Values estimated by a neural network

We ran ML-DFT (r2SCAN) on the tetragonal strontium yttrium vanadium oxide SrY₁₂V₃O₃ (1 1 0) surface [I4mm, No. 107] and found that its work function is 2.94 eV.